Predictions of a model fitted to DFT for known or invented materials (not calculations):

ML-r2SCAN+rVV10 with HSE06 band edges gives Fm-3m ZrO2(110) on I41/amd Mg2NF(001) an Ev(ZrO2) - Ev(Mg2NF) of -1.6 eV.

ML-r2SCAN+rVV10 with HSE06 band edges gives β-TeO3(11-20) on tetragonal MgF2(110) an Ev(TeO3) - Ev(MgF2) of 1.4 eV.

ML-r2SCAN+rVV10 with HSE06 band edges gives InSe(0001) [P6_3/mmc] on orthorhombic V2MoO8(010) an Ev(InSe) - Ev(V2MoO8) of 1.7 eV.

ML-r2SCAN+rVV10 with HSE06 band edges gives F-43m AlSb(110) on F-43m GaP(100) an Ev(AlSb) - Ev(GaP) of 0.4 eV.

ML-r2SCAN+rVV10 with HSE06 band edges predicts that orthorhombic BaMgF4(010) on cubic Ag3PO4(110) has an Ev(BaMgF4) - Ev(Ag3PO4) of -3.7 eV.

ML-r2SCAN+rVV10 with HSE06 band edges predicts that C2/m As2Te3(100) on P-4m2 HgCdTe2(100) [zincblende (110)] has an Ev(As2Te3) - Ev(HgCdTe2) of 0.1 eV.

ML-r2SCAN+rVV10 with HSE06 band edges gives orthorhombic RuAs2(010) on tetragonal AgYTe2(001) an Ev(RuAs2) - Ev(AgYTe2) of -0.3 eV.

ML-r2SCAN+rVV10 with HSE06 band edges predicts that tetragonal SrWO4(001) on SnSe(100) [Pnma], lattice match 2 has an Ev(SrWO4) - Ev(SnSe) of -3.6 eV.